ML estimates for known or invented materials.

Se (10-10) [P3121]/CrSi2 (10-10) [P6222] heterojunction | ML-r²SCAN+rVV10 with HSE06 band edges | Ev(film) - Ev(substrate): -0.06 eV
CaSe (100) [Fm-3m]/CaCl2 (010) [Pnnm] heterojunction | ML-r²SCAN+rVV10 with HSE06 band edges | Ev(film) - Ev(substrate): 2.75 eV
SrS (100) [Fm-3m]/ScNiBi (110) [F-43m] heterojunction | ML-r²SCAN+rVV10 with HSE06 band edges | Ev(film) - Ev(substrate): -3.08 eV
CuCl (110) [F-43m]/ZnAl2O4 (110) [Fd-3m] heterojunction | ML-r²SCAN+rVV10 with HSE06 band edges | Ev(film) - Ev(substrate): 2.70 eV